Formula & Symmetry & Functional & Predicted onset above band gap [eV] \\
\hline
Si20H8CoGe6S8 & P-1 & ML-r2SCAN+rVV10 shifted to the HSE06 gap & 0.331 \\
Ba21Bi2Te14S12 & P-1 & ML-r2SCAN+rVV10 shifted to the HSE06 gap & 0.182 \\
Rb2VF4 & Cm & ML-r2SCAN+U shifted to the HSE06 gap & 1.639 \\
Ba2ZnS2F2 & Pmn2_1 & ML-r2SCAN shifted to the HSE06 gap & 0.285 \\
Se3H4ON2S & C2 & ML-r2SCAN+rVV10 shifted to the HSE06 gap & 0.181 \\
CsBe2Cu2PdSe10Cl10 & P1 & ML-r2SCAN+U+rVV10 shifted to the HSE06 gap & 0.035 \\
N5H6F6O2 & P2_1 & ML-r2SCAN+rVV10 shifted to the HSE06 gap & 0.031 \\
K6TeBr4 & Cmcm & ML-r2SCAN shifted to the HSE06 gap + SOC & 0.285 \\
KLaSiSe4 & P2_1 & ML-r2SCAN shifted to the HSE06 gap & 0.264 \\
Tl2AgVI6 & C2/m & ML-r2SCAN+U+rVV10 shifted to the HSE06 gap & 0.159 \\
Mg4GeS5 & I4 & ML-r2SCAN shifted to the HSE06 gap & 0.439 \\
lanthanum orthoniobate & P2/c & ML-r2SCAN+U shifted to the HSE06 gap & 0.285 \\
Sc2Mn3Zn12S15O3 & Fd-3 & ML-r2SCAN+rVV10 shifted to the HSE06 gap & 0.411 \\
PtSe2Br2 & C2/m & ML-r2SCAN+rVV10 shifted to the HSE06 gap & 0.259 \\
Ba2SiTe4 & P2_1/m & ML-r2SCAN+rVV10 shifted to the HSE06 gap & 0.334 \\
C13H19NO4S & R-3m & ML-r2SCAN+rVV10 shifted to the HSE06 gap & 0.049 \\